# Properties predicted by machine learning for known or invented materials (not first-principles results)

Compound & Symmetry & Functional & Birefringence \\
\hline
Zn$_3$Cu$_2$GeS$_6$ & Imm2 & ML-HSE06 & 0.045 \\
Sr$_2$SO$_5$ & Pnma & ML-HSE06 & 0.018 \\
Sr$_3$Mg$_2$Zn$_2$FeRhO$_{10}$ & Cm & ML-r2SCAN & 0.175 \\
SrRu$_2$O$_6$ & Pbam & ML-HSE06 & 0.822 \\
ordered Ga$_{0.5}$In$_{0.5}$Sb & P-4m2 & ML-r2SCAN and r2SCAN+rVV10 & 0.020 \\
Al$_5$Sb$_6$ & Imm2 & ML-r2SCAN, of the electrons alone, at long wavelengths & 0.122 \\
SrMgO$_2$ & P3$_1$21 & ML-r2SCAN & 0.008 \\
CoSO$_3$·5H$_2$O & P1 & ML-r2SCAN, of the electrons alone, at long wavelengths & 0.050 \\
Na$_4$SiO$_4$ & P-1 & ML-r2SCAN & 0.012 \\
AgPb$_3$Br$_3$ & P4/mmm & ML-HSEsol, of the electrons alone, at long wavelengths & 0.173 \\
ordered Sr$_2$YGaTe$_{3.75}$Se$_{1.25}$ & Pnma & ML-HSE06 & 0.063 \\
Ba3Ca9Cd8O20 & C2/m & ML-HSE06 & 0.024 \\
K$_2$UO$_2$F$_4$ & C2/m & ML-HSE06 & 0.133 \\
YSiTe$_3$ & R-3 & ML-r2SCAN+rVV10 and PBEsol+U & 0.538 \\
La1 O6 Ru1 Sr2 & P2$_1$/c & ML-r2SCAN & 0.034 \\
BaAsP$_3$ & P2$_1$/c & ML-HSE06 & 0.292 \\
Sr2ZnC6O6N6 & R-3 & ML-HSE06 & 0.324 \\
Cs$_2$As$_3$ & Fmmm & ML-HSE06 & 0.435 \\
ScSn$_2$TaO$_8$ & I-4m2 & ML-HSE06 & 0.067 \\
CrTi$_2$Cu$_2$O$_8$ & P1 & ML-PBEsol+U, on the structure from r2SCAN+U, of the electrons alone, at long wavelengths & 0.492 \\
PdCo(SbO$_4$)$_2$ & C2/m & ML-r2SCAN+U and HSE06 & 0.369 \\
AgGaTiSe$_4$ & I-4 & ML-HSE06 & 0.088 \\
Sr$_3$Pu$_2$Ti$_4$O$_{17}$ & Cmm2 & ML-HSE06 & 0.124 \\
Sr$_3$FeO$_4$F & I4/mcm & ML-r2SCAN+U and HSE06 & 0.033 \\